Surrogate-model predictions

Compound & Space group & Case & Functional & Remark & Result \\
\hline
wurtzite GaN & - & Si on Ga's site next to a vacancy of N & ML-HSE06 & - & complex binding energy for total charge 0 0.29 eV \\
zinc-blende GaSb & - & Mo on interstitial sites [+3] & ML-estimated HSE06 & - & kinetic barrier to long-range diffusion 1.49 eV \\
SiC & P63mc & Sr_C–V_C pair in charge state -2, 4H & estimated HSE06 & - & hopping barrier for long-range diffusion 4.37 eV \\
monoclinic Ga2O3 & - & C at a site normally held by Ga in the first coordination shell of an extra Cu atom between lattice sites & ML-predicted HSE06 & shallow levels aren't counted & (+2/0) level measured from the valence band maximum 3.28 eV \\
wurtzite ZnO & - & nearest-neighbor pair of a H interstitial and Be on the Zn site & ML-HSE06 & - & binding energy (positive if they attract) (Be_Zn(0) + H_i(+1) → Be_Zn–H_i(+1)) 0.42 eV \\
ZnTe & F-43m & Co on interstitial sites in charge state +1, zinc-blende & estimated HSE06 & - & diffusion barrier 0.47 eV \\
zinc-blende InP & F-43m & lutetium substituting for indium next to a silicon atom occupying an indium site & estimated HSE06 & - & stabilization energy of the pair in Lu_In(0) + Si_In(+1) → Lu_In–Si_In(+1) 0.04 eV \\
diamond cubic Si & - & Al_Si-Au_Si pair & estimated HSE06 & - & binding energy, neutral complex from neutral partners 1.33 eV \\
wurtzite AlN & - & Cl_N substitutional defect as a nearest neighbour of one B atom in place of a host Al atom & surrogate HSE06 & - & binding energy (positive if they attract) (B_Al(0) + Cl_N(+1) → B_Al–Cl_N(+1)) 1.41 eV \\
zinc-blende SiGe & - & Ga on Si's site next to interstitial Fe, an ordered alloy & ML-estimated HSE06 & - & binding energy, neutral complex from neutral partners 0.92 eV \\
α-quartz SiO2 & - & Be_Si substitution paired with P at a Si site & ML-predicted HSE06 & - & energy released by the reaction Be_Si(-2) + P_Si(-1) → Be_Si–P_Si(-3) -0.74 eV \\
In0.5Ga0.5As, with In and Ga in alternate (001) planes (the real alloy is mostly random) & - & +2 state of Si_As–V_As pair & ML-estimated r2SCAN & - & migration enthalpy 2.1 eV \\
rutile TiO2 & - & +1 state of interstitial Ru atoms & estimated r2SCAN & - & migration barrier 1.47 eV \\
hexagonal La2O3 & P-3m1 & Fe replacing a La atom next to Mg replacing a La atom & ML-HSE06 & - & binding energy of the complex formed via Fe_La(-1) + Mg_La(-1) → Fe_La–Mg_La(-2) 0.07 eV \\
Al2O3 & C2/m & C migration by the interstitial mechanism, θ-phase, charge +4 & surrogate HSE06 & - & migration enthalpy 1.73 eV \\
zinc-blende GaAs & - & nearest-neighbor pair of Mg in place of one Ga atom and substitutional Mg on the Ga sublattice & ML-predicted HSE06 & - & complex binding energy with E_F at mid-gap -0.32 eV \\
HfO2 & Pca21 & nearest-neighbor pair of Y replacing a Hf atom and substitutional Cu on the Hf sublattice & ML-predicted HSE06 & - & reaction energy gain for Cu_Hf(0) + Y_Hf(-1) → Cu_Hf–Y_Hf(-1) 0.67 eV \\
monoclinic ZrO2 & - & C-on-O substitution adjacent to the Li_Zr substitutional defect & ML-estimated HSE06 & shallow levels aren't counted & 0/-1 level, VBM-referenced 3.85 eV \\
zinc-blende AlAs & - & first-neighbour pair formed by one Sb atom in place of a host Al atom and the Ga-on-Al substitution & estimated HSE06 & - & charge-neutral pair binding energy 0.1 eV \\
fcc Pt & - & Cr_Pt bound to a nearest-neighbour Pt vacancy & ML-r2SCAN & - & migration enthalpy 1.21 eV \\
germanium & - & C on Ge's site next to Mo on Ge's site & ML-estimated HSE06 & shallow levels aren't counted & ε(+1/0) referenced to the valence band edge 0.23 eV \\
BAs & F-43m & Cr(i), q = +1, zinc-blende & estimated r2SCAN & - & migration enthalpy 2.11 eV \\
crystalline InGaZnO4, with Ga and Zn ordered in rows & - & single Be atom replacing In directly beside the Si-on-Ga substitution & ML-estimated HSE06 & - & binding energy (positive if they attract) (between neutral defects) 2.59 eV \\
HfZrO4 & Pc & complex of Cr at an interstitial site and substitutional As on the Zr site at nearest-neighbour separation, an ordered alloy & ML-HSE06 & - & binding energy (positive if they attract) (between neutral defects) 1.92 eV \\
cubic Y2O3 & Ia-3 & Fe_Y-W_Y pair & ML-estimated HSE06 & - & binding energy (positive if they attract) (Fe_Y(-1) + W_Y(+1) → Fe_Y–W_Y(0)) 0.77 eV \\
SnO2 & P42/mnm & migration of interstitial bromine, rutile, charge +3 & surrogate r2SCAN & - & long-range migration barrier 1.07 eV \\
bixbyite In2O3 & - & Hf on In's site next to Te on O's site & estimated HSE06 & - & binding energy of the pair in charge state +3 -0.59 eV \\
zircon (ZrSiO4) & - & Cd_Zr-Mg_Zr pair & ML-estimated HSE06 & shallow levels aren't counted & ε(-3/-4) − E_V 2.13 eV \\
zinc-blende ZnSe & F-43m & single Sn atom replacing Zn and the Zr-on-Zn substitution on neighbouring sites & ML-HSE06 & - & fixed-charge binding energy for Sn_Zn(0) + Zr_Zn(+1) → Sn_Zn–Zr_Zn(+1) 0.36 eV \\
CdTe & F-43m & interstitial helium diffusion, zinc-blende, charge 0 & ML-HSE06 & - & migration enthalpy 0.61 eV \\
α-quartz GeO2 & P3121 & Na substituting for Ge next to a Zr_Ge substitution & ML-HSE06 & shallow levels aren't counted & E(0/-1) − E_VBM 1.67 eV \\
h-BN & P63/mmc & single P atom replacing B directly beside Cl at a site normally held by N & ML-estimated HSE06 & - & pair binding energy (Cl_N(0) + P_B(-1) → Cl_N–P_B(-1)) 3.73 eV \\